Learned estimates of DFT results for known or invented materials

1. NiAl (110)/MgWO4 (010) (wolframite type) interface: ML-r²SCAN+rVV10 with HSE06 band edges Schottky barrier Φ_n 0.6 eV
2. Al (111)/BaWO4 (101) (scheelite type) interface: ML-r²SCAN+rVV10 with HSE06 band edges Schottky barrier Φ_n 1.7 eV
3. CoAl (110)/Li3PO4 (010) (lithiophosphate type) interface: ML-r²SCAN+rVV10 with HSE06 band edges Schottky barrier Φ_n 4.2 eV
4. CoAl (110)/LaScO3 (010) (orthorhombic perovskite type) interface: ML-r²SCAN+rVV10 with HSE06 band edges Schottky barrier Φ_n 2.9 eV
5. Pt3Sn (111)/Si2N2O (010) (sinoite type) interface: ML-r²SCAN+rVV10 with HSE06 band edges Schottky barrier Φ_n 4.7 eV
6. La (001)/ZnO (11−20) (wurtzite type) interface: ML-r²SCAN+rVV10 with HSE06 band edges Schottky barrier Φ_n -0.3 eV
7. Al (111)/ZnTiO3 (0001) (ilmenite type) interface: ML-r²SCAN+rVV10 with HSE06 band edges Schottky barrier Φ_n 1.0 eV
8. Rh(111) on Ta2O5(111) (B-type pentoxide structure): ML-r²SCAN+rVV10 with HSE06 band edges Schottky barrier Φ_n 1.5 eV
9. Nb(110) on BN(0001) (layered boron nitride structure): ML-r²SCAN+rVV10 with HSE06 band edges Schottky barrier Φ_n 2.6 eV
10. Rh (001)/CdF2 (111) (fluorite type) interface: ML-r²SCAN+rVV10 with HSE06 band edges Schottky barrier Φ_n 0.8 eV
11. Cu3Au (111)/PbWO4 (101) (scheelite type) interface: ML-r²SCAN+rVV10 with HSE06 band edges Schottky barrier Φ_n 2.1 eV
12. Os (0001)/YAlO3 (001) (orthorhombic perovskite type) interface: ML-r²SCAN+rVV10 with HSE06 band edges Schottky barrier Φ_n 3.7 eV
13. Mo (110)/BN (0001) (layered boron nitride structure) interface: ML-r²SCAN+rVV10 with HSE06 band edges Schottky barrier Φ_n 2.7 eV
14. Au (001)/Y2SiO5 (001) (X2 oxyorthosilicate type) interface: ML-r²SCAN+rVV10 with HSE06 band edges Schottky barrier Φ_n 4.1 eV
15. In(101) on MgTiO3(10−14) (ilmenite structure): ML-r²SCAN+rVV10 with HSE06 band edges Schottky barrier Φ_n 0.9 eV
16. TiN (001)/MgWO4 (−111) (wolframite type) interface: ML-r²SCAN+rVV10 with HSE06 band edges Schottky barrier Φ_n 0.4 eV
17. Co(0001) on CeO2(111) (fluorite structure): ML-r²SCAN+rVV10 with HSE06 band edges Schottky barrier Φ_n 0.8 eV
18. Ir(001) on Ca-ended CaTiO3(010) (orthorhombic perovskite structure): ML-r²SCAN+rVV10 with HSE06 band edges Schottky barrier Φ_n 1.2 eV
19. Cr (110)/BeAl2O4 (100) (olivine type) interface: ML-r²SCAN+rVV10 with HSE06 band edges Schottky barrier Φ_n 4.5 eV
20. Cr (110)/TeO2 (100) (paratellurite type) interface: ML-r²SCAN+rVV10 with HSE06 band edges Schottky barrier Φ_n 1.8 eV
21. Pd (001)/SnO2 (110) (rutile type) interface: ML-r²SCAN+rVV10 with HSE06 band edges Schottky barrier Φ_n 0.2 eV
22. Pt3Sn (111)/AlF3 (10−10) (rhombohedral trifluoride type) interface: ML-r²SCAN+rVV10 with HSE06 band edges Schottky barrier Φ_n 2.7 eV
23. Ta (110)/LaGaO3 (010) (orthorhombic perovskite type) interface: ML-r²SCAN+rVV10 with HSE06 band edges Schottky barrier Φ_n 1.9 eV
24. Cu(111) on MgF2(101) (rutile structure): ML-r²SCAN+rVV10 with HSE06 band edges Schottky barrier Φ_n 3.4 eV
25. Ca (001)/KBr (110) (rock salt type) interface: ML-r²SCAN+rVV10 with HSE06 band edges Schottky barrier Φ_n 0.7 eV
26. Re (0001)/Na2O (110) (antifluorite type) interface: ML-r²SCAN+rVV10 with HSE06 band edges Schottky barrier Φ_n 0.4 eV
27. Pb(111) on Sc2Si2O7(110) (thortveitite structure): ML-r²SCAN+rVV10 with HSE06 band edges Schottky barrier Φ_n 1.7 eV
28. Ag (001)/AlN (11−20) (wurtzite type) interface: ML-r²SCAN+rVV10 with HSE06 band edges Schottky barrier Φ_n 3.0 eV
29. NiAl(110) on Sr-ended SrHfO3(101) (orthorhombic perovskite structure): ML-r²SCAN+rVV10 with HSE06 band edges Schottky barrier Φ_n 1.9 eV
30. Rh(001) on HfGeO4(001) (scheelite structure): ML-r²SCAN+rVV10 with HSE06 band edges Schottky barrier Φ_n 2.4 eV
31. CuAu(101) on TiO2-ended SrTiO3(001) (cubic perovskite structure): ML-r²SCAN+rVV10 with HSE06 band edges Schottky barrier Φ_n 0.4 eV
32. K (110)/KCl (001) (rock salt type) interface: ML-r²SCAN+rVV10 with HSE06 band edges Schottky barrier Φ_n 0.9 eV